* Zn3Sn on an a-HfSiO4 substrate: ML-DFT-r2SCAN (remark: a learned potential made the glass; this method failed a lab check) effective work function 4.3 eV
* crystalline MoNi on an a-ZrO2 substrate, with 7 O/nm² at the interface: ML-DFT-r2SCAN (remark: a learned potential made the glass; this method failed a lab check) effective work function 4.8 eV
* Mg3Ba on an a-HfO2 substrate, with 2 O/nm² at the interface: ML-DFT-r2SCAN (remark: a learned potential made the glass; this method failed a lab check) effective work function 3.3 eV
* FeTa on amorphous HfO2: ML-DFT-r2SCAN (remark: a learned potential made the glass; this method failed a lab check) effective work function 3.8 eV
* ZrV on an a-ZrO2 substrate: ML-DFT-r2SCAN (remark: a learned potential made the glass; this method failed a lab check) effective work function 3.7 eV
* Au3Ca on an a-SiO2 substrate: ML-DFT-r2SCAN (remark: a learned potential made the glass; this method failed a lab check) effective work function 3.4 eV
* crystalline Zr3TiC4 on amorphous ZrO2: ML-DFT-r2SCAN (remark: a learned potential made the glass; this method failed a lab check) effective work function 4.3 eV
* crystalline WZnN2 on amorphous HfSiO4: ML-DFT-r2SCAN (remark: a learned potential made the glass; this method failed a lab check) effective work function 4.5 eV